Machine-learning estimates, not calculations

## monoclinic hafnium oxide (space group P21/c), substitutional F on the O site paired with a C interstitial defect
surrogate HSE06 results
remark: shallow levels aren't counted
(+2/+1) level relative to the valence band maximum: 2.8 eV